# Surrogate-model predictions for real and hypothetical materials (not calculations)

- PrGa<sub>6</sub>Co<sub>2</sub>Sb<sub>6</sub>Ru<sub>2</sub> [Im-3, no. 204]: ML-r²SCAN bulk modulus under hydrostatic loading 105 GPa
- SbMn2O2(GaO4) [Pnma]: ML-r2SCAN+U bulk modulus under hydrostatic loading 148 GPa
- Cu<sub>2</sub>AsTe<sub>6</sub> [C2/m, no. 12]: ML-r2SCAN+rVV10 bulk modulus under hydrostatic loading 40 GPa
- Y<sub>3</sub>Hf<sub>6</sub>Mg<sub>3</sub>Al<sub>2</sub>Si<sub>4</sub> [Cmmm, no. 65]: ML-r²SCAN bulk modulus under hydrostatic loading 92 GPa
- C2H5O3Re [P-1]: ML-r2SCAN+rVV10 bulk modulus under hydrostatic loading 15 GPa
- NiCuAs [P-62m, no. 189]: ML-r²SCAN bulk modulus under hydrostatic loading 148 GPa
- Y<sub>3</sub>Mg<sub>4</sub>Mn<sub>2</sub> [C2/m, no. 12]: ML-r²SCAN bulk modulus under hydrostatic loading 43 GPa
- AcInGeS<sub>4</sub> [P2<sub>1</sub>, no. 4]: ML-r2SCAN+rVV10 bulk modulus under hydrostatic loading 27 GPa
- UIrP [Pnma, no. 62]: ML-r²SCAN bulk modulus under hydrostatic loading 169 GPa
- EuFe<sub>2</sub>Sn<sub>2</sub>PbSe<sub>6</sub> [Pm, no. 6]: ML-r²SCAN bulk modulus under hydrostatic loading 39 GPa
- La<sub>2</sub>ScGaS<sub>6</sub> [P2<sub>1</sub>/c, no. 14]: ML-r²SCAN bulk modulus under hydrostatic loading 83 GPa
- Fe2AlGe2 [P-4c2]: ML-r²SCAN bulk modulus under hydrostatic loading 117 GPa
- Ce<sub>2</sub>TeAs [R3m, no. 160]: ML-r²SCAN bulk modulus under hydrostatic loading 54 GPa
- Zr3Ni2Zn3 [P-62m]: ML-r²SCAN bulk modulus under hydrostatic loading 122 GPa
- Na<sub>5</sub>InF<sub>8</sub> [C2/m, no. 12]: ML-r²SCAN bulk modulus under hydrostatic loading 42 GPa
- Sr<sub>2</sub>Hf<sub>2</sub>In<sub>2</sub>Ge<sub>3</sub> [P-31m, no. 162]: ML-r²SCAN bulk modulus under hydrostatic loading 55 GPa
- BaNiPd2B [P4/mmm]: ML-r²SCAN bulk modulus under hydrostatic loading 105 GPa
- ZrAs<sub>8</sub>Pd<sub>3</sub>Rh<sub>36</sub> [C2/m, no. 12]: ML-r²SCAN bulk modulus under hydrostatic loading 234 GPa
- Y<sub>2</sub>OsIr<sub>3</sub> [R-3m, no. 166]: ML-r²SCAN bulk modulus under hydrostatic loading 219 GPa
- N3H11AlOSi [C2/c]: ML-r2SCAN+rVV10 bulk modulus under hydrostatic loading 13 GPa
- BiUS<sub>3</sub> [P-6m2, no. 187]: ML-r2SCAN+rVV10 bulk modulus under hydrostatic loading 51 GPa
- Sc<sub>4</sub>CoAg<sub>3</sub> [P4/mmm, no. 123]: ML-r²SCAN bulk modulus under hydrostatic loading 90 GPa
- normal spinel cobalt gallate: ML-r2SCAN+U bulk modulus under hydrostatic loading 200 GPa
- Sr<sub>4</sub>Sb<sub>2</sub>Se [Cmce, no. 64]: ML-r2SCAN+rVV10 bulk modulus under hydrostatic loading 34 GPa
- TiGaP3RhW [P-3]: ML-r²SCAN bulk modulus under hydrostatic loading 144 GPa
- YOs<sub>4</sub>Si<sub>2</sub> [P4<sub>2</sub>/mnm, no. 136]: ML-r²SCAN bulk modulus under hydrostatic loading 254 GPa
- RuGe<sub>3</sub>S<sub>8</sub> [R3m, no. 160]: ML-r²SCAN bulk modulus under hydrostatic loading 40 GPa
- Yb<sub>2</sub>Cu<sub>12</sub>P<sub>7</sub> [P-6, no. 174]: ML-r²SCAN bulk modulus under hydrostatic loading 127 GPa
- Si<sub>6</sub>Fe<sub>7</sub> [R-3m, no. 166]: ML-r²SCAN bulk modulus under hydrostatic loading 165 GPa
- Sc<sub>9</sub>MgIn<sub>2</sub> [P4/mmm, no. 123]: ML-r²SCAN bulk modulus under hydrostatic loading 60 GPa
- HfCo<sub>4</sub>Fe [F-43m, no. 216]: ML-r²SCAN bulk modulus under hydrostatic loading 192 GPa
- Ni<sub>6</sub>GaAs [P4/mmm, no. 123]: ML-r²SCAN bulk modulus under hydrostatic loading 207 GPa